Estimates, from a fitted model

compound | ML-estimated energy of formation [eV/atom]
CoGe3: -0.11
P63mc LiTl3W2O8: -1.8
FeH2: 0.00
HfTi1.7Zn1.3: -0.20
EuNO3: -1.8
ScSn4: -0.38
Cs2NiF4: -2.7
InPd3Pt10: -0.10
I4/mmm La2Pd: -0.57
CuSeO4: -0.8
P2Pb4Se6O21: -1.4
K6Ni(TeO5)2: -1.7
R-3c Ag6W11S36: -0.47
Ca5Sb4O15: -2.5
KTl3SeS: -0.61
HfMg3TiIr15: -0.42